## C₉H₁₁AuFNPd (P1̄, #2)
ML-r²SCAN+rVV10 shifted to the HSE06 gap results
predicted E_onset − Eg: 0.119 eV

## Rb₂NiWS₄ (Fddd, #70)
ML-r²SCAN+rVV10 shifted to the HSE06 gap results
predicted E_onset − Eg: 0.196 eV

## H₄I₃Br (I4̄2m, #121)
ML-r²SCAN+rVV10 shifted to the HSE06 gap results
predicted E_onset − Eg: 0.181 eV

## Ag₃SbCl₂F₆ (C2/m, #12)
ML-r²SCAN shifted to the HSE06 gap results
predicted E_onset − Eg: 0.752 eV

## CoWTaO6 (P42nm)
ML-r²SCAN+U shifted to the HSE06 gap results
predicted E_onset − Eg: 0.156 eV

## Si10H10CdCl2N2Os2 (C2/c)
ML-r²SCAN+rVV10 shifted to the HSE06 gap results
predicted E_onset − Eg: 0.142 eV

## ZnSc₂SnO₆ (R3, #146)
ML-r²SCAN shifted to the HSE06 gap results
predicted E_onset − Eg: 0.203 eV

## Gd4Y12O23 (P1)
ML-r²SCAN shifted to the HSE06 gap results
predicted E_onset − Eg: 0.255 eV